N2H6Br2S in #14 by ML-r2SCAN+rVV10 -> electron effective mass m* 1.11 m_0
MgMn2NiB2O9 in #6 by ML-r2SCAN+U -> electron effective mass m* 2.52 m_0
Pr4O4Se3 in #38 by ML-r²SCAN -> electron effective mass m* 0.254 m_0
Sn3BrF5 in P21/c by ML-r²SCAN -> electron effective mass m* 0.92 m_0
Cu2HBrCl2 in #1 by ML-r2SCAN+U+rVV10 -> electron effective mass m* 2.9 m_0
HgSbOBr in #156 by ML-r2SCAN+rVV10 -> electron effective mass m* 0.42 m_0
Na2CsLaCl6 in R3 by ML-r2SCAN+rVV10 -> electron effective mass m* 48 m_0
Ag4Bi2O5 in #52 by ML-r²SCAN -> electron effective mass m* 1.29 m_0
KRb3Au2P2 in Pm by ML-r²SCAN -> electron effective mass m* 0.37 m_0
CuMgF4 in #2 by ML-r2SCAN+rVV10 -> electron effective mass m* 23.4 m_0
Rb3Br2Cl in #156 by ML-r2SCAN+rVV10 -> electron effective mass m* 0.42 m_0
RbZnScCl6 in #163 by ML-r2SCAN+rVV10 -> electron effective mass m* 11.5 m_0
Cs6ClBr5 in #12 by ML-r2SCAN+rVV10 -> electron effective mass m* 0.39 m_0
CdPdCl6 in #163 by ML-r2SCAN+rVV10 -> electron effective mass m* 5.9 m_0
Cs2NaAlCl6 in #65 by ML-r2SCAN+rVV10 -> electron effective mass m* 0.55 m_0
GaGeO2N in #12 by ML-r²SCAN -> electron effective mass m* 0.254 m_0